{"formula": "trigonal Ba8Cr3B4Sb7O32", "sg": "P3m1", "case": "(11-21) facet", "xc": "ML-DFT-r2SCAN", "E_vac − E_VBM [eV]": 3.99}
{"formula": "RbAg2NbCl8", "sg": "P-1", "xc": "ML-r2SCAN+rVV10", "estimated band-gap energy [eV]": 0.52}
{"formula": "orthorhombic ordered HgTe0.5Se0.5", "sg": "Cmmm", "xc": "ML-r2SCAN+rVV10", "estimated band-gap energy [eV]": 0.00}
{"formula": "Zn0.68P0.32O1.48 glass", "xc": "ML-r2SCAN+rVV10", "remark": "a learned potential made the glass", "density ρ [g cm⁻³]": 4.31}
{"formula": "orthorhombic NdCo2Al8 intermetallic", "sg": "Pbam", "xc": "ML-DFT-r2SCAN", "remark": "4f levels left out", "estimated band-gap energy [eV]": 0.00}
{"formula": "monoclinic yttrium cyanamide", "sg": "C2/m", "case": "interstitial hydrogen (H_i)", "xc": "ML-r2SCAN with HSE06 band edges", "remark": "further charges may be stable", "acceptor level (-/0) above E_v [eV]": 2.46}
{"formula": "TaPt3/6H-SiC (000-1) Schottky junction", "xc": "ML-r2SCAN with HSE06 band edges", "remark": "this method failed a lab check", "electron injection barrier [eV]": 0.90}
{"formula": "Si0.25Ge0.75/Si0.15625Ge0.84375 on GaAs(001)", "xc": "ML-HSE06 with spin–orbit coupling", "remark": "this method failed a lab check", "valence band discontinuity ΔE_v (positive if higher in Si0.25Ge0.75) [eV]": -0.07}
{"formula": "hafnium (0001) contact to bismuth oxychloride monolayer", "xc": "ML-r2SCAN+rVV10 with HSE06 band edges", "remark": "this method failed a lab check", "electron injection barrier [eV]": 0.33}
{"formula": "Y2NiCuC2", "sg": "I4/mmm", "case": "(101) surface", "xc": "ML-DFT-r2SCAN", "workfunction [eV]": 2.66}
{"formula": "cubic MnPdCuGa intermetallic", "sg": "F-43m", "case": "(100) facet", "xc": "ML-DFT-r2SCAN", "workfunction [eV]": 4.28}
{"formula": "GeNi(SO4)2", "sg": "C2/m", "xc": "ML-r2SCAN+U", "hole effective mass [m_e]": 2.84}
{"formula": "amorphous Hf63Ge37 oxide", "xc": "ML-DFT-r2SCAN", "remark": "a learned potential made the glass", "static relative permittivity ε_r": 14.1}
{"formula": "V3Sb/c-BN (110) Schottky junction", "xc": "ML-DFT-r2SCAN", "areal energy density of the interface [J/m²]": 3.37}
{"formula": "amorphous Al69Zr27Fe4 oxide", "xc": "ML-r2SCAN+rVV10", "remark": "a learned potential made the glass", "density ρ [g cm⁻³]": 4.00}
{"formula": "Cu3Au (111) on dinickel boride (112) (CuAl2 type)", "xc": "ML-r2SCAN+rVV10", "remark": "this method failed a lab check", "interface separation energy [J/m²]": 3.35}